Machine-learning estimates, not calculations

Crystal  Symmetry  System  Functional  Remark  Result
w-AlN  -  S<sub>N</sub>-Sn<sub>Al</sub> pair  estimated HSE06  shallow levels aren't counted  transition level above valence band (+2/0) 3.56 eV
zincblende GaAs  F-43m, cubic  N at the As position adjacent to a vanadium interstitial  ML-estimated HSE06  shallow levels aren't counted  transition level above valence band (+2/+1) 0.3 eV
wurtzite GaN  P63mc  As on N's site next to Na on Ga's site  ML-estimated HSE06  shallow levels aren't counted  transition level above valence band (0/-1) 1.2 eV
tetragonal TiSrO<sub>3</sub>  -  Li<sub>Sr</sub>-N<sub>O</sub> pair  surrogate HSE06  shallow levels aren't counted  transition level above valence band (+3/+2) 1.71 eV